Surrogate-model predictions for real and hypothetical materials (not simulated directly):

Compound  Space group  Theory  Remark  Result
RbNiO₂  C2/m, monoclinic  ML-r2SCAN+U  -  effective mass of electrons 7.5 m_e
LiGaGe₂As₄  Pmn2₁, orthorhombic  ML-HSE06  -  heat of formation -0.25 eV/atom
InAs0.875Sb0.125/GaAs0.25Sb0.75 on InAs(001)  -  ML-HSE06 + SOC  this method failed a lab check  VBO (InAs₀.₈₇₅Sb₀.₁₂₅ relative to GaAs₀.₂₅Sb₀.₇₅) -0.36 eV
amorphous Ti80Nb10Ge10 oxide  -  ML-r2SCAN+rVV10  a learned potential made the glass  density ρ 4.04 g/cm^3
GeAs2S5  P1  ML-r2SCAN and r2SCAN+rVV10  -  static relative permittivity 8.1
K₃CdCl₇  P1, triclinic  ML-r²SCAN  -  heat of formation -1.60 eV/atom
K0.5Na0.5Ta0.25Nb0.75O3/KNbO3 on AgNbO3(001)  -  an ML model of a dielectric-dependent hybrid + SOC  this method failed a lab check  CBO (KNbO₃ relative to K₀.₅Na₀.₅Ta₀.₂₅Nb₀.₇₅O₃) -0.25 eV
amorphous Pb₂₄In₁₀Te₆₆  -  ML-r2SCAN with HSE06's shift  a learned potential made the glass; this method failed a lab check  estimated Tauc optical gap 0.74 eV